Surrogate-model predictions

ML-predicted r2SCAN+rVV10 predicts that Fm-3m PbTe(111) on P63/m Ca5P3O12F(0001) has a work of separation W_sep of 0.5 J/m^2.